Formula; Space group; Case; Method; Remark; Result
MgBeSe2; I-42d; aluminum atom occupying a beryllium lattice site, growth conditions giving the lowest defect formation energy; ML-r2SCAN with HSE06 band edges; further charges may be stable; ΔH_f (E_F = E_VBM + E_g/2) -0.2 eV
Zn3(PO4)2·8H2O; C2/m; Na on P's site, in the growth that favours it most; ML-r2SCAN with HSE06 band edges; further charges may be stable; ΔH_f (E_F = E_VBM + E_g/2) 4.0 eV
Cu2ScGaO4; P-3m1; copper monovacancy, growth conditions giving the lowest defect formation energy; ML-r2SCAN with HSE06 band edges; further charges may be stable; ΔH_f (E_F = E_VBM + E_g/2) 0.7 eV
Ba4Ca4ZnGe6O21; I-4; oxygen monovacancy, growth conditions giving the lowest defect formation energy; ML-r2SCAN with HSE06 band edges; further charges may be stable; ΔH_f (E_F = E_VBM + E_g/2) 0.5 eV
Cu2BeSnS4; I-42m; hafnium atom occupying a copper lattice site, growth conditions giving the lowest defect formation energy; ML-r2SCAN with HSE06 band edges; further charges may be stable; ΔH_f (E_F = E_VBM + E_g/2) 3.3 eV
Ba3P2; I-42d; silicon atom occupying a phosphorus lattice site, growth conditions giving the lowest defect formation energy; ML-r2SCAN with HSE06 band edges; further charges may be stable; ΔH_f (E_F = E_VBM + E_g/2) 1.1 eV
ordered Sr1.5Ca0.5MgTe3; P2_1/c; carbon interstitial defect; an ML model of the study of a defect (r2SCAN+rVV10, against HSE06's band edges); further charges may be stable; energy of formation of the defect with the Fermi energy at the gap centre, in the growth limit that favours it 4.4 eV
wurtz-stannite Ag2CdSiS4; -; gadolinium atom occupying a silver lattice site; an ML model of the study of a defect (r2SCAN, against HSE06's band edges, with one trapped carrier's self-interaction removed); further charges may be stable; energy of formation of the defect with the Fermi energy at the gap centre, in the growth limit that favours it 1.9 eV
YPSe3S; P-1; N on S's site, in the growth that favours it most; ML-r2SCAN+rVV10 with HSE06 band edges; further charges may be stable; ΔH_f (E_F = E_VBM + E_g/2) 1.6 eV
InGa4SbN6; Pm; hydrogen interstitial defect; an ML model of the study of a defect (r2SCAN, against HSE06's band edges); further charges may be stable; energy of formation of the defect with the Fermi energy at the gap centre, in the growth limit that favours it 0.9 eV
Al4SiO8; C2/m; chlorine atom occupying an oxygen lattice site, growth conditions giving the lowest defect formation energy; ML-r2SCAN with HSE06 band edges; further charges may be stable; ΔH_f (E_F = E_VBM + E_g/2) 2.0 eV
Ag2Al2TeS3; C2; Si on Al's site, in the growth that favours it most; ML-r2SCAN with HSE06 band edges; further charges may be stable; ΔH_f (E_F = E_VBM + E_g/2) 0.6 eV